# Values estimated by a neural network for known or invented materials

Ti2In11Fe3Sn6O36 (P21) | ML-r2SCAN+U shifted to the HSE06 gap | direct absorption edge (α = 10 μm⁻¹): 3.94 eV
RbNaO (P4/nmm) | ML-r2SCAN+rVV10 shifted to the HSE06 gap | direct absorption edge (α = 10 μm⁻¹): 4.59 eV
C10H11ClN3O4V (P-1) | ML-r2SCAN+rVV10 shifted to the HSE06 gap | direct absorption edge (α = 10 μm⁻¹): 3.79 eV
Na4AgCl5 (R32) | ML-r2SCAN shifted to the HSE06 gap | direct absorption edge (α = 10 μm⁻¹): 6.48 eV
K2SrNpTe4 (P2/m) | ML-r2SCAN+rVV10 shifted to the HSE06 gap | direct absorption edge (α = 10 μm⁻¹): 1.93 eV
CsBiP2S6 (P21) | ML-r2SCAN shifted to the HSE06 gap | direct absorption edge (α = 10 μm⁻¹): 3.52 eV
C17H13BrINO (P-1) | ML-r2SCAN+rVV10 shifted to the HSE06 gap | direct absorption edge (α = 10 μm⁻¹): 3.69 eV
Mg3Ge16Te18S (I-4) | ML-r2SCAN shifted to the HSE06 gap + spin-orbit coupling | direct absorption edge (α = 10 μm⁻¹): 1.34 eV
Cs2HfIn4GaI11 (Cmcm) | ML-r2SCAN+rVV10 shifted to the HSE06 gap | direct absorption edge (α = 10 μm⁻¹): 2.68 eV
Mg2W3O8 (P-1) | ML-r2SCAN+U shifted to the HSE06 gap | direct absorption edge (α = 10 μm⁻¹): 2.57 eV
Ba2B2O5 (P212121) | ML-r2SCAN shifted to the HSE06 gap | direct absorption edge (α = 10 μm⁻¹): 7.28 eV
Tl3In2CrS6 (C2/m) | ML-r2SCAN+rVV10 shifted to the HSE06 gap | direct absorption edge (α = 10 μm⁻¹): 2.24 eV